Compound, Space group, Theory, Reflectance at 550 nm [%]
orthorhombic La9Sc6Nb5N20, P212121, ML-r2SCAN meta-GGA, 23
Ag6SbPd2Au2, C2/m, ML-r2SCAN meta-GGA, 61
Ba4Mg3Ag, P4/mmm, ML-r2SCAN meta-GGA, 48
monoclinic CaIrZn11, C2/m, ML-r2SCAN meta-GGA, 63
Sc2Al2Pt, I4/mmm, ML-r2SCAN meta-GGA, 55
Zr2Ru5AlSi2, P4/mbm, ML-r2SCAN meta-GGA, 51
monoclinic Dy3Hf3InAs2, Pm, ML-r2SCAN meta-GGA, 45
Ga10Cd2Bi, Fmmm, ML-r2SCAN meta-GGA, 85
tetragonal Pd6AgAl, P4/mmm, ML-r2SCAN meta-GGA, 62
ZrAgCd, P63/mmc, ML-r2SCAN meta-GGA, 64
monoclinic ScZn11Sn, C2/m, ML-r2SCAN meta-GGA, 72
tetragonal ZrTaSr, P4/nmm, ML-r2SCAN meta-GGA, 50
tetragonal PuMn2Ge2, I4/mmm, ML-r2SCAN meta-GGA, 49
orthorhombic HfScP2Te2, Imm2, ML-r2SCAN meta-GGA, 40
monoclinic TiNbGe2, Pm, ML-r2SCAN meta-GGA, 49
tetragonal V4ReFe, P4/mmm, ML-r2SCAN meta-GGA, 58